Within ML-r2SCAN, the (110) surface plane of AgCaZn3 (Cmcm) is found to have a surface energy σ of 0.89 J/m2. amorphous Zr62Y26La12 oxide was studied in ML-r2SCAN with HSE06's shift (remark: a learned potential made the glass; this method failed a lab check), where its predicted E_Tauc equals 5.21 eV. YPdZn (P-62m) was studied in ML-r2SCAN, where its G-modulus equals 25.6 GPa. Within ML-r2SCAN, the (110) surface of Mn4Zn4SiNi30Ge (P4/mmm) is found to have an energy of hydrogen adsorption with the regularized-restored SCAN (r²SCAN) functional of -0.76 eV. Ca3Al3GaCo (P-42m) was studied in ML-r2SCAN, where its plasma energy ħω_p equals 3.14 eV. Within ML-HSE06 + SOC, the In0.25Ga0.75As0.3125P0.6875/AlAsP (P content 93.75%) heterojunction grown on In0.8125Ga0.1875P(001) (remark: this method failed a lab check) is found to have a conduction-band offset (AlAs0.0625P0.9375 minus In0.25Ga0.75As0.3125P0.6875) of -0.24 eV. NiAl(110) on TiSi2(111) (C54 structure) was studied in ML-r2SCAN+rVV10 (remark: this method failed a lab check), where its ideal work of separation equals 2.50 J/m2. Al2SiGeBi12Te21 (Pna21) was studied in ML-r2SCAN+rVV10, where its compression modulus equals 25.0 GPa. amorphous Si32Ge16Na14Te38 was studied in ML-r2SCAN (remark: a learned potential made the glass), where its static dielectric constant equals 16.4. a cubic LaMg(100)/ferroelectric orthorhombic ZrO2(100) stack was studied in ML-r2SCAN+rVV10 with HSE06 band edges (remark: this method failed a lab check), where its E_c − E_F at the interface equals 0.90 eV. Within ML-r2SCAN, Li2Fe3RhSi4 (P4/nmm) is found to have a formation energy per atom of -0.33 eV/atom. the PbSnO3/La0.5Bi0.5InO3 heterojunction grown on BaTiO3(001) was studied in an ML model of a dielectric-dependent hybrid + SOC (remark: this method failed a lab check), where its valence-band offset (PbSnO3 minus La0.5Bi0.5InO3) equals -0.25 eV. Within ML-r2SCAN, a dilute solid solution of gold in iridium (Im-3m) is found to have an enthalpy of solution from the pure element of 1.46 eV. Within ML-r2SCAN, a dilute solid solution of tin in elemental iron (Im-3m) is found to have an enthalpy of solution from the pure element of 0.87 eV. Within ML-r2SCAN+rVV10, V(110) deposited on Ta2Si(112) (remark: this method failed a lab check) is found to have an ideal work of separation of 4.68 J/m2. amorphous Ta45B28Zr27 was studied in ML-r2SCAN (remark: a learned potential made the glass), where its per-atom formation energy equals -0.15 eV/atom. Within ML-r2SCAN+rVV10, a neutral vacant phosphorus site in NiPSe (Pbcn) (in the phosphorus-rich limit) is found to have a formation energy E_f of 1.86 eV. Cd2Ga2O2S3 (P1) was studied in ML-r2SCAN, where its compression modulus equals 56 GPa. Within ML-r2SCAN+rVV10 with HSE06 band edges, a rhombohedral NaLuS2(10-14)/tetragonal AlInAs2(112) [zincblende (110)] heterostructure is found to have a valence-band offset (NaLuS2 minus AlInAs2) of -1.59 eV. Within ML-r2SCAN, the (10-14) surface plane of C2CoFe4Si (R-3) is found to have a WF of 4.54 eV. Within ML-r2SCAN, MgSc3Ti4Ag12 (Pm) is found to have a G-modulus of 35.3 GPa. Within ML-r2SCAN, La2NpAl4Rh3Au5 (P-4m2) is found to have a predicted E_gap of 0.00 eV. a-Mg0.8Ga0.2O1.1 on Ge was studied in ML-r2SCAN with hybrid band edges (remark: a learned potential made the glass; this method failed a lab check), where its conduction-edge offset (Mg0.8Ga0.2O1.1 relative to Ge) equals 1.83 eV. Within ML-r2SCAN, CoFe6Pd (R-3m) is found to have an unscreened plasma frequency ω_p from the r²SCAN functional of 5.83 eV.